Surrogate-model predictions

We ran estimated r2SCAN on Si-site Ru with an adjacent Si vacancy in TiSi2 (space group Fddd) (C54) and found that its migration barrier is 1.48 eV.
When a complex of a C_F substitution and sodium in place of one calcium atom in fluorite CaF2 is calculated with surrogate HSE06 (remark: shallow levels aren't counted), the -2/-3 thermodynamic level (from VBM) is 7.28 eV.
When the +3 state of the interstitial La atom in ZnSe (zinc-blende) is calculated with ML-r2SCAN, the migration barrier is 1.32 eV.
When K hopping via vacancies in InP (space group F-43m) (zinc-blende, on In's site, paired with a vacancy of In, charge -5) is calculated with ML-predicted HSE06, the migration barrier is 2.16 eV.
We ran surrogate HSE06 on a vacancy of In next to interstitial Fe in bixbyite In2O3 and found that its E_B (neutral) is 4.42 eV.
We ran estimated r2SCAN on Ru atom at an interstitial site, q = 0 in Y3Al5O12 (space group Ia-3d) (garnet) and found that its migration enthalpy is 1.04 eV.
When the Cu interstitial directly beside Ta at a site normally held by Hf in baddeleyite-type HfO2 is calculated with estimated HSE06 (remark: shallow levels aren't counted), the position of the -1/-2 level above the VBM is 5.43 eV.
We ran surrogate HSE06 on the nearest-neighbour pair of C occupying one Al site and S at a site normally held by O in sapphire (Al2O3) and found that its equilibrium binding energy at the conduction band's bottom is 3.19 eV.
When vacancy-mediated Y diffusion in CoSi2 (space group Fm-3m) (fluorite-type, on Si's site, paired with a vacancy of Si) is calculated with ML-r2SCAN, the migration enthalpy is 2.29 eV.
We ran estimated HSE06 on P on Si's site next to interstitial C in α-quartz SiO2 and found that its binding energy of the +2 complex is -1.01 eV.
We ran ML-estimated DFT-r2SCAN on vanadium interstitial migration in tetragonal SnO (1+ charge state) and found that its migration barrier is 0.9 eV.
When the Ca_Ga-Sr_Ga complex in wurtzite GaN is calculated with ML-HSE06 (remark: shallow levels aren't counted), the -1/-2 thermodynamic level (from VBM) is 1.31 eV.
We ran estimated HSE06 on a complex of one Co atom in an interstitial position and one Si atom in place of a host Ga atom at nearest-neighbour separation in zinc-blende GaP (space group F-43m) and found that its pair binding energy at total charge 0 is 0.62 eV.
When He_int in fcc Pt is calculated with surrogate r2SCAN, the energy barrier for diffusion (excluding formation) is 0.48 eV.
When an interstitial Cr atom adjacent to one Ta atom in place of a host Ga atom in β-Ga2O3 is calculated with ML-predicted HSE06, the binding energy (attraction positive) for Ta_Ga(+2) + Cr_i(+1) → Ta_Ga–Cr_i(+3) is -0.78 eV.
We ran ML-predicted HSE06 on a nearest-neighbor pair of a Ni interstitial and Al in place of one Y atom in bixbyite Y2O3 (remark: shallow levels aren't counted) and found that its -1/-2 level relative to the VBM is 5.39 eV.